formula & symmetry & case & functional & ionization energy [eV] \\
\hline
MgCd2Se2Te (001) & P2_1, No. 4 & - & ML-r2SCAN+rVV10 & 6.10 \\
CdPt3O6 & Cmmm & (021) surface & ML-r²SCAN & 5.63 \\
In2TeSe2 (010) & Cc, No. 9 & - & ML-r2SCAN+rVV10 & 5.59 \\
Cs4LiAlO4 (031) & I222, No. 23 & - & ML-r²SCAN & 1.99 \\
C2H2N10Rb2 (03-2) & P1, No. 1 & - & ML-r2SCAN+rVV10 & 5.35 \\
strontium nitrate (210) & Pa-3, No. 205 & - & ML-r²SCAN & 7.75 \\
BaHgScSe3 (130) & Cmcm, No. 63 & - & ML-r²SCAN & 4.35 \\
aluminum antimonide (0001) & P6_3mc, No. 186 & - & ML-r²SCAN & 5.06 \\